BaLa2Se4 (I-42d), (102) surface by ML-r²SCAN → surface energy 0.61 J/m²
hexagonal Zr$_5$Al$_3$N(11-22) (P6$_3$/mcm, No. 193) by ML-r²SCAN → surface energy 1.86 J/m²
trigonal Rb$_2$Sn$_2$BiAs(10-12) (P3m1, No. 156) by ML-r2SCAN+rVV10 → surface energy 0.45 J/m²
V7B3 (P63mc), (10-12) surface by ML-GGA-PBEsol → surface energy 3.33 J/m²